Cs2TlVBr6 in Fm-3m / ML-r2SCAN+U+rVV10 / Debye temperature Θ_D based on the mean phonon frequency ⟨ω⟩ 170 K
Mg13Se7S6 in R-3 / ML-DFT (r2SCAN) / Debye temperature Θ_D based on the mean phonon frequency ⟨ω⟩ 377 K
Cu2NiH3F3 in Pna21 / ML-DFT (r2SCAN) / Debye temperature Θ_D based on the mean phonon frequency ⟨ω⟩ 1063 K
Na2Si3O7 in Pbcm / ML-DFT (r2SCAN) / Debye temperature Θ_D based on the mean phonon frequency ⟨ω⟩ 937 K
Ca2Tb4ZnInCu2O13 in P3 / ML-r2SCAN+U / Debye temperature Θ_D based on the mean phonon frequency ⟨ω⟩ 574 K
potassium copper oxide K8Cu5O10 in Cm / ML-DFT (r2SCAN) / Debye temperature Θ_D based on the mean phonon frequency ⟨ω⟩ 500 K
ordered Hf0.8Ti0.2N in I4/mmm / ML-DFT (r2SCAN) / Debye temperature Θ_D based on the mean phonon frequency ⟨ω⟩ 626 K
Na2HfF6 in P-62m / ML-DFT (r2SCAN) / Debye temperature Θ_D based on the mean phonon frequency ⟨ω⟩ 515 K